Surrogate-model predictions (not first-principles results).

With ML-r2SCAN+rVV10, we obtain for cubic LiZn(100) on hexagonal Zr<sub>5</sub>Si<sub>3</sub>(10-10), coincidence cell 3 (remark: this method failed a lab check) an ideal work of separation (W<sub>sep</sub>) of 2.56 J/m^2.

With ML-r2SCAN+rVV10, we obtain for Ia-3 Y2O3(110) on F-43m SiGe(110) (remark: this method failed a lab check) an ideal work of separation (W<sub>sep</sub>) of 1.85 J/m^2.

With ML-r2SCAN+rVV10, we obtain for hexagonal NiSb(0001) on hexagonal LaBr<sub>3</sub>(10-10) (remark: this method failed a lab check) an ideal work of separation (W<sub>sep</sub>) of 0.58 J/m^2.

With ML-r2SCAN+rVV10, we obtain for hexagonal TiSe(10-10) on skutterudite IrAs<sub>3</sub>(110) (remark: this method failed a lab check) an ideal work of separation (W<sub>sep</sub>) of 1.53 J/m^2.

With ML-r2SCAN+rVV10, we obtain for Pm-3m ThTe(100) on Pnma TlF3(010) (remark: this method failed a lab check) an ideal work of separation (W<sub>sep</sub>) of 5.96 J/m^2.

With ML-r2SCAN+rVV10, we obtain for fcc Cu(111) on hexagonal BeO(10-10) (remark: this method failed a lab check) an ideal work of separation (W<sub>sep</sub>) of 0.81 J/m^2.

With ML-r2SCAN+rVV10, we obtain for I4/mmm NbPd3(112) on Pm-3m KZnH3(110) (remark: this method failed a lab check) an ideal work of separation (W<sub>sep</sub>) of 1.96 J/m^2.

With ML-r2SCAN+rVV10, we obtain for cubic SiC<sub>2</sub>N<sub>4</sub>(110) on cubic SrZrO<sub>3</sub>(100), coincidence cell 3 (remark: this method failed a lab check) an ideal work of separation (W<sub>sep</sub>) of 0.69 J/m^2.

Calculations on cubic GaP(110) on rhombohedral RbHoS<sub>2</sub>(0001) with ML-r2SCAN+rVV10 (remark: this method failed a lab check) yield an ideal work of separation (W<sub>sep</sub>) of 0.23 J/m^2.

Calculations on Fm-3m LiBr(110) on R-3m CuRhO2(10-14) with ML-r2SCAN+rVV10 (remark: this method failed a lab check) yield an ideal work of separation (W<sub>sep</sub>) of 0.99 J/m^2.

Calculations on fcc Ni(100) on rhombohedral RbHoSe<sub>2</sub>(10-14) with ML-r2SCAN+rVV10 (remark: this method failed a lab check) yield an ideal work of separation (W<sub>sep</sub>) of 1.42 J/m^2.

Calculations on tetragonal Ti<sub>5</sub>Te<sub>4</sub>(100) on orthorhombic Ag<sub>3</sub>AsS<sub>4</sub>(010) with ML-r2SCAN+rVV10 (remark: this method failed a lab check) yield an ideal work of separation (W<sub>sep</sub>) of 0.67 J/m^2.

With ML-r2SCAN+rVV10, we obtain for rhombohedral RbIO<sub>3</sub>(11-20) on hexagonal WC(10-10) (remark: this method failed a lab check) an ideal work of separation (W<sub>sep</sub>) of 0.79 J/m^2.

Calculations on rhombohedral PtTe(0001) on cubic AlAs(110), coincidence cell 2 with ML-r2SCAN+rVV10 (remark: this method failed a lab check) yield an ideal work of separation (W<sub>sep</sub>) of 0.35 J/m^2.

Calculations on tetragonal ThOS(001) on stannite Cu<sub>2</sub>CdSnTe<sub>4</sub>(103) with ML-r2SCAN+rVV10 (remark: this method failed a lab check) yield an ideal work of separation (W<sub>sep</sub>) of 0.44 J/m^2.

With ML-r2SCAN+rVV10, we obtain for tetragonal La<sub>2</sub>O<sub>2</sub>Te(102) on hexagonal YB<sub>2</sub>(10-11) (remark: this method failed a lab check) an ideal work of separation (W<sub>sep</sub>) of 1.19 J/m^2.